formula	symmetry	theory	result
CuCoGaO6 (100) surface	#102	ML-r2SCAN	work function 6.95 eV
CoSi2(111)/1L α-In2Se3 (tetrahedral In down)	-	ML-r2SCAN+rVV10	work of separation without relaxation 0.31 J m⁻²